* AgMg2GaTe4 (silver magnesium gallium telluride) (space group I-42m), Li-for-Mg substitution (LiMg): an ML model of the study of a defect (r²SCAN+rVV10, against HSE06's band edges, with one trapped carrier's self-interaction removed) (remark: further charges may be stable) formation energy of the defect with the Fermi level at mid-gap, under growth conditions that favour it 0.08 eV
* BaCaO2 (barium calcium oxide) (space group Pnma): ML-r2SCAN meta-GGA hole eff. mass 2.35 m_0
* P63/mmc InGaO3(0001) on P4/mmm MnPt(001): ML-r²SCAN+rVV10 (remark: this method failed a lab check) work of separation (WoS) 2.34 J/m^2
* Y3Sc2Zn3 intermetallic (space group Immm): ML-r2SCAN meta-GGA bulk modulus K 61 GPa